Rough figures, taken from calculations and perturbed at random

formula; system; theory; location of ε(0/-1) above the valence band edge [eV]
w-AlN; Zr at a site normally held by Al immediately neighbouring the Zr-on-Al substitution; approximate HSE06; 5.05